At the ML-r²SCAN level, a (112)-oriented surface of orthorhombic TaWRuSn (space group Pmmm) shows an electron work function of 4.52 eV. At the ML-r²SCAN level, a (010)-oriented surface of orthorhombic Ge2SnO6 (space group Pnnm) shows an IP of 8.09 eV.